Approximate values: calculated results with some random noise added.

Our approximate r²SCAN estimate of the (0/2+) transition level above the valence band for the H-H pair (H_i–H_i) in 4H-SiC is about 0.03 eV.
Estimated (−/0) acceptor level above the valence band for the Ti-Hf pair (Ti_Zr–Hf_Zr) in monoclinic ZrO2 (P2_1/c) (approximate PBE0): about 4.40 eV.
The approximate r²SCAN value of the (−/0) acceptor level above the valence band for the Zn-In pair (Zn_Sn–In_Sn) in rutile SnO2 (remark: the host may rearrange around In_Sn–Zn_Sn(0); the host may rearrange around In_Sn–Zn_Sn(-1)) is about -0.02 eV.
This section concerns the C-Al pair (C_O–Al_Ga) in monoclinic Ga2O3 (remark: Al_Ga–C_O(+4) has rearranged away from the named sites; Al_Ga–C_O(+2) has rearranged away from the named sites; the host may rearrange around Al_Ga–C_O(+2)), whose (2+/4+) transition level above the valence band in approximate r²SCAN is about 1.51 eV.
In the approximate HSE06 description of the H-vacancy pair (H_i–V_Al) in 2H-AlN, the (−/0) acceptor level above the valence band is about 1.9 eV.
Approximate r²SCAN puts the (−/0) acceptor level above the valence band for Sc on Ga's site next to interstitial N in wurtzite GaN (P63mc) at 1.97 eV.
